Machine-learning estimates, not calculations

Within surrogate r2SCAN+rVV10, Pm-3m VTc(110) on Cmcm CrB(010) is found to have a W_sep of 5.73 J/m^2.

Within surrogate r2SCAN+rVV10, P6₃mc GaN(0001)B on Pmc2₁ AlInN₂(010) [wurtzite (10-10)] is found to have a W_sep of 2.94 J/m^2.

I-4 Zr₃Te(110) on I4/mcm Hf₂Ge(211) was studied in surrogate r2SCAN+rVV10, where its W_sep equals 3.64 J/m^2.

Within surrogate r2SCAN+rVV10, P6₃/mmc AgAlO₂(10-10) on I-42d MgSiAs₂(101) is found to have a W_sep of 1.06 J/m^2.

Within surrogate r2SCAN+rVV10, R-3m CuInO2(01-12) on R-3m BaTiF6(11-20) is found to have a W_sep of 0.73 J/m^2.

Within surrogate r2SCAN+rVV10, P4/mmm TaRu(101) on P4₂/mnm MgSb₂O₆(001) (remark: this method failed a lab check: work of separation) is found to have a W_sep of 5.06 J/m^2.

Im-3m W(100) on Fm-3m PbSe(111) was studied in surrogate r2SCAN+rVV10 (remark: this method failed a lab check: work of separation), where its W_sep equals 2.68 J/m^2.

P6₃/mmc Mg(10-10) on I4₁/amd GdVO₄(110) was studied in surrogate r2SCAN+rVV10 (remark: this method failed a lab check: work of separation), where its W_sep equals 1.16 J/m^2.

Within surrogate r2SCAN+rVV10, Pm-3m YbPd(110) on Fm-3m Pt(111) is found to have a W_sep of 3.55 J/m^2.

Within surrogate r2SCAN+rVV10, Fm-3m NaI(110) on I-42d CuAlSe₂(110) is found to have a W_sep of 0.38 J/m^2.

Within surrogate r2SCAN+rVV10, P6₃/mmc Mg(10-10) on Pnnm CrB₄(001) is found to have a W_sep of 2.41 J/m^2.

Pnma Co₂Si(100) on Fm-3m Co(110) was studied in surrogate r2SCAN+rVV10, where its W_sep equals 5.01 J/m^2.

P63/mmc Be(0001) on Pnma Nb2C(100) was studied in surrogate r2SCAN+rVV10, where its W_sep equals 3.67 J/m^2.

Fdd2 Y₃Ge₅(011) on Cm InGa₃N₄(010) [wurtzite (11-20)] was studied in surrogate r2SCAN+rVV10 (remark: this method failed a lab check: work of separation), where its W_sep equals 2.01 J/m^2.

Within surrogate r2SCAN+rVV10, R-3m KPrTe₂(0001) on R-3m SmSI(0001) is found to have a W_sep of 0.38 J/m^2.

P6₃/mmc Mo₂GaC(0001) on Fm-3m Au(111) was studied in surrogate r2SCAN+rVV10, where its W_sep equals 3.72 J/m^2.

Within surrogate r2SCAN+rVV10, Fd-3m TiW(100) [bcc (100)] on R-3m RbNdSe₂(0001) (remark: this method failed a lab check: work of separation) is found to have a W_sep of 0.36 J/m^2.

Within surrogate r2SCAN+rVV10, R-3c AlF₃(10-14) on Fm-3m NaCl(110) is found to have a W_sep of 0.74 J/m^2.

R-3m SrCN₂(01-12) on Fd-3m Si(110) was studied in surrogate r2SCAN+rVV10, where its W_sep equals 1.34 J/m^2.

Within surrogate r2SCAN+rVV10, Pm-3m LaCd(100) on P6₃/mmc LaSeF(10-12) (remark: this method failed a lab check: work of separation) is found to have a W_sep of 1.5 J/m^2.

Within surrogate r2SCAN+rVV10, P6₃/mmc Pt₂B(0001) on P-6m2 WC(10-10) is found to have a W_sep of 3.6 J/m^2.

Within surrogate r2SCAN+rVV10, P6₃/mmc WB₂(10-12) on Pmmn Ag₃Sn(100) is found to have a W_sep of 2.25 J/m^2.

R-3m PdCoO₂(01-12) on Immm K₂PtS₂(011) was studied in surrogate r2SCAN+rVV10 (remark: this method failed a lab check: work of separation), where its W_sep equals 0.8 J/m^2.

Within surrogate r2SCAN+rVV10, Pnma Sr₃GeO(010) on P4/nmm Ba₂OTe(001) is found to have a W_sep of 0.67 J/m^2.